Estimates from a network trained on simulations for real and hypothetical materials (not simulated directly).

ML-r2SCAN+rVV10 run on CsInAl2Cl8 (R-3) finished: gap to the next-higher conduction band = 0.40 eV
ML-r2SCAN run on Au2CaTiS4 (I-42m) finished: gap to the next-higher conduction band = 0.19 eV
ML-r2SCAN run on Rb₄V₂O₇ (P-3m1) finished: gap to the next-higher conduction band = 0.02 eV
ML-r2SCAN run on α-uranium oxide tetrafluoride finished: gap to the next-higher conduction band = 0.02 eV
ML-r2SCAN run on MgMn₂SeO₆ (C2/c) finished: gap to the next-higher conduction band = 0.72 eV
ML-r2SCAN run on Ba₁₆TiSn₇O₃₂ (C2/m) finished: gap to the next-higher conduction band = 0.37 eV
ML-r2SCAN+rVV10 run on CaDy₁₄SnS₂₄ (Cc) finished: gap to the next-higher conduction band = 0.33 eV
ML-r2SCAN run on V₂O(AsO₄) (C2/c) finished: gap to the next-higher conduction band = 0.15 eV